Estimates for ideal, clean interfaces

| Compound | Method | Remark | W_sep [J m⁻²] |
|---|---|---|---|
| ScPt(110) (Pm-3m) on top of WS2(0001) (P63/mmc) | ML-estimated r²SCAN+rVV10 | this method failed a lab check: work of separation | 0.88 |
| HfRu(111) (Pm-3m) on top of Ba2ZnN2(101) (I4/mmm) | ML-estimated r²SCAN+rVV10 | this method failed a lab check: work of separation | 1.71 |
| C(0001) (P63/mmc) on top of CaCO3(0001) (R-3c) | ML-estimated r²SCAN+rVV10 | this method failed a lab check: work of separation | 0.26 |
| Pnnm In4Se3(010) on Cmc21 Ag2GeS3(010) | ML-estimated r²SCAN+rVV10 | - | 0.3 |